Surrogate-model predictions

Formula & Space group & Case & Method & Remark & Result \\
\hline
zinc-blende SiGe & F-43m & vacancy of Si next to interstitial Fe, an ordered alloy & ML-estimated HSE06 & - & pair binding energy (V$_{Si}^{2-}$ + Fe$_{i}^{0}$ → (V$_{Si}$–Fe$_{i}$)$^{2-}$, positive if bound) 1.43 eV \\
diamond cubic Si & Fd$\bar{3}$m, No. 227 & Bi–Cl complex (Bi$_{Si}$–Cl$_{i}$) & ML-estimated HSE06 & shallow levels aren't counted & transition level (2+/0) above E$_v$ 0.61 eV \\
monoclinic ZrO$_2$ & P2$_1$/c, No. 14 & Ni–Ti complex (Ni$_{Zr}$–Ti$_{Zr}$) & ML-predicted HSE06 & shallow levels aren't counted & transition level (3-/4-) above E$_v$ 5.11 eV \\
rutile GeO2 & P42/mnm & As on O's site next to La on Ge's site & ML-estimated HSE06 & - & pair binding energy (As$_{O}^{1+}$ + La$_{Ge}^{1-}$ → (As$_{O}$–La$_{Ge}$)$^{0}$, positive if bound) 1.04 eV \\
θ-Al$_2$O$_3$ & - & Be–N complex (Be$_{Al}$–N$_{O}$) & estimated HSE06 & shallow levels aren't counted & double donor level (2+/1+) below E$_c$ 5.04 eV \\
monoclinic HfO$_2$ & - & P–vacancy complex (P$_{O}$–V$_{Hf}$) & ML-predicted HSE06 & shallow levels aren't counted & transition level (5+/3+) above E$_v$ 1.25 eV \\
low quartz (SiO$_2$) & - & C–Y complex (C$_{Si}$–Y$_{Si}$) & estimated HSE06 & - & pair binding energy (C$_{Si}^{1+}$ + Y$_{Si}^{1+}$ → (C$_{Si}$–Y$_{Si}$)$^{2+}$, positive if bound) 0.99 eV \\
Y$_3$Al$_5$O$_{12}$ & Ia$\bar{3}$d, No. 230 & diffusion of interstitial Zr, garnet, net charge +4 & ML-r2SCAN & - & migration barrier 1.67 eV \\
beta-Si$_3$N$_4$ & P6$_3$/m, No. 176 & Na–Si complex (Na$_{Si}$–Si$_{N}$) & ML-estimated HSE06 & - & pair binding energy (Na$_{Si}^{1+}$ + Si$_{N}^{1+}$ → (Na$_{Si}$–Si$_{N}$)$^{2+}$, positive if bound) 6.83 eV \\
alpha-SnO & - & Cd–Zr complex (Cd$_{Sn}$–Zr$_{Sn}$) & ML-HSE06 & shallow levels aren't counted & transition level (0/2-) below E$_c$ 0.16 eV \\
bixbyite Y$_2$O$_3$ & - & La–Sn complex (La$_{Y}$–Sn$_{Y}$) & ML-estimated HSE06 & shallow levels aren't counted & double acceptor level (1-/2-) above E$_v$ 5.38 eV \\
ZrSiO4 & I41/amd & Li on Si's site next to P on O's site & ML-predicted HSE06 & - & pair binding energy (Fermi level in the middle of the gap, positive if bound) 2.45 eV \\
BAs & F-43m & Cd migration by the vacancy mechanism, zinc-blende, on B's site, paired with a vacancy of B, charge 0 & estimated HSE06 & - & migration barrier 3.75 eV \\
zinc-blende GaP & - & defect pair of a N substitutional on P and interstitial vanadium & ML-estimated HSE06 & shallow levels aren't counted & donor level (1+/0) below E$_c$ 0.67 eV \\
SiC & P6$_3$mc, No. 186 & diffusion of interstitial In, 4H, triply positive & estimated HSE06 & - & migration barrier 2.75 eV \\
tetragonal SrTiO$_3$ & I4/mcm, No. 140 & C–vacancy complex (C$_{O}$–V$_{O}$) & estimated HSE06 & - & pair binding energy (C$_{O}^{4+}$ + V$_{O}^{2+}$ → (C$_{O}$–V$_{O}$)$^{6+}$, positive if bound) 0.05 eV \\
HfZrO4 & Pc & La on Zr's site next to Sc on Hf's site, an ordered alloy & ML-HSE06 & - & pair binding energy (La$_{Zr}^{1+}$ + Sc$_{Hf}^{0}$ → (La$_{Zr}$–Sc$_{Hf}$)$^{1+}$, positive if bound) 1.1 eV \\
w-AlN & - & Li–O complex (Li$_{Al}$–O$_{i}$) & estimated HSE06 & - & pair binding energy (neutral defects, positive if bound) 1.67 eV \\
MgO & Fm$\bar{3}$m, No. 225 & diffusion of interstitial Pt, rock-salt, doubly positive & surrogate HSE06 & - & migration barrier 1.26 eV \\
monoclinic Ga$_2$O$_3$ & - & H–Ni complex (H$_{i}$–Ni$_{i}$) & ML-estimated HSE06 & shallow levels aren't counted & triple donor level (3+/2+) above E$_v$ 2.14 eV \\
bixbyite In$_2$O$_3$ & - & Cu–N complex (Cu$_{i}$–N$_{i}$) & ML-estimated HSE06 & - & pair binding energy (Fermi level at the conduction band minimum, positive if bound) 1.22 eV \\
CaF2 & Fm-3m & As on Ca's site next to Hf on Ca's site & surrogate HSE06 & - & pair binding energy (As$_{Ca}^{3-}$ + Hf$_{Ca}^{0}$ → (As$_{Ca}$–Hf$_{Ca}$)$^{3-}$, positive if bound) 1.64 eV \\
diamond (C) & - & Te–Cu complex (Te$_{C}$–Cu$_{i}$) & surrogate HSE06 & - & pair binding energy (Fermi level at the conduction band minimum, positive if bound) 1.67 eV \\
bromellite (BeO) & - & Ga–Hf complex (Ga$_{Be}$–Hf$_{Be}$) & estimated HSE06 & shallow levels aren't counted & transition level (1-/3-) above E$_v$ 8.79 eV \\
2H-WSe$_2$ & - & Sr–vacancy complex (Sr$_{W}$–V$_{Se}$) & ML-HSE06 & shallow levels aren't counted & donor level (1+/0) below E$_c$ 1.33 eV \\
hexagonal La2O3 & P-3m1 & vacancy of La next to interstitial Fe & estimated HSE06 & - & pair binding energy (V$_{La}^{1-}$ + Fe$_{i}^{3+}$ → (V$_{La}$–Fe$_{i}$)$^{2+}$, positive if bound) 2.52 eV \\
BN & F-43m & C on B's site next to interstitial Cu & ML-estimated HSE06 & - & pair binding energy (Fermi level at the valence band maximum, positive if bound) -1.4 eV \\
zinc-blende CdTe & - & Ag–Na complex (Ag$_{Cd}$–Na$_{Cd}$) & surrogate HSE06 & - & pair binding energy (Ag$_{Cd}^{0}$ + Na$_{Cd}^{1-}$ + h⁺ → (Ag$_{Cd}$–Na$_{Cd}$)$^{0}$, positive if bound) 0.17 eV \\
rutile TiO$_2$ & - & B–Ga complex (B$_{Ti}$–Ga$_{O}$) & estimated HSE06 & - & pair binding energy (B$_{Ti}^{1-}$ + Ga$_{O}^{1+}$ → (B$_{Ti}$–Ga$_{O}$)$^{0}$, positive if bound) 1.64 eV \\
InGaZnO$_4$ & P2/m, No. 10 & La–La complex (La$_{Ga}$–La$_{In}$), chemically ordered alloy & ML-HSE06 & - & pair binding energy (La$_{Ga}^{1+}$ + La$_{In}^{0}$ → (La$_{Ga}$–La$_{In}$)$^{1+}$, positive if bound) 0.14 eV \\
α-Ge & - & Au–Zn complex (Au$_{Ge}$–Zn$_{Ge}$) & ML-HSE06 & shallow levels aren't counted & acceptor level (0/1-) above E$_v$ 0.13 eV \\
CuAu-type InGaAs$_2$ & - & C–Cl complex (C$_{Ga}$–Cl$_{i}$), chemically ordered alloy & estimated HSE06 & shallow levels aren't counted & donor level (1+/0) above E$_v$ 0.19 eV \\